Neural-network predictions for known or invented materials (not calculations):

Task: estimate the ML-r²SCAN+rVV10 result for a-K50Si15Se35 (remark: a learned potential made the glass).
Answer: density 3.3 g/cm³

Q: What does ML-HSE06 give for amorphous Si46Sr37Mg11Ta6 oxide (remark: a learned potential made the glass)?
A: The predicted gap with tail states is 5.4 eV.

Q: What does ML-r²SCAN+rVV10 with HSE06 band edges give for F-43m boron arsenide (111)B with a Fd-3m lanthanum zirconate (110) overlayer, lattice match 2?
A: The valence offset (film less substrate) is -3.5 eV.

Task: estimate the ML-r²SCAN+rVV10 with HSE06 band edges result for a Co dopant on an In site (CoIn) in AgInSSe (I212121) (under the most favorable growth conditions for the defect) (remark: further charges may be stable).
Answer: formation energy with Fermi level in mid gap 0.7 eV

Task: estimate the ML-r2SCAN result for CsRbSbF5 (Cmcm).
Answer: energy of formation -2.8 eV/atom

Task: estimate the ML-r²SCAN with HSE06's shift result for amorphous Ge16As19Si49Te16 (remark: a learned potential made the glass; this method failed a lab check).
Answer: predicted Tauc gap 0.9 eV

Q: What does ML-r2SCAN give for Y24Si8Ni35Ir5 (R-3m) (remark: without LO-TO splitting)?
A: The top optical phonon is 360 cm-1.

Task: estimate the ML-HSE06 result for a Cu2N2O7(010) slab (P-1) (from the bulk band edges).
Answer: ionization energy 8.6 eV

Q: What does ML-r2SCAN give for a Nd4ZnO7(114) slab (P-1)?
A: The surface energy is 0.9 J/m2.

Task: estimate the ML-r2SCAN result for Hf2ZrRu3 (P4/mmm).
Answer: energy of formation -0.8 eV/atom

Q: What does ML-r2SCAN give for CeYIn6B4 (P4/mmm)?
A: The bulk modulus is 78 GPa.

Task: estimate the ML-r²SCAN+rVV10 result for nickel(111) in contact with hafnium carbide (001) (remark: this method failed a lab check).
Answer: work of separation 3.2 J/m²

Task: estimate the ML-r2SCAN result for Zr59Co21Ni10Ta10 amorphous alloy (remark: a learned potential made the glass; the modulus is about 15% above a fully relaxed glass's).
Answer: Young's modulus 79 GPa

Q: What does ML-r2SCAN give for ScPa3As2N4 (P-1)?
A: The hole mass is 0.6 m_e.

Q: What does ML-r²SCAN on a learned potential's paths give for diffusion of interstitial Y in yttrium monotelluride (P63/mmc) (path: the easiest)?
A: The migration barrier is 1.0 eV.

Q: What does ML-r2SCAN give for Bi3Ta deposited on amorphous zirconia, interfacial oxygen 4.5 nm⁻² (remark: a learned potential made the glass; this method failed a lab check)?
A: The effective work function is 4.4 eV.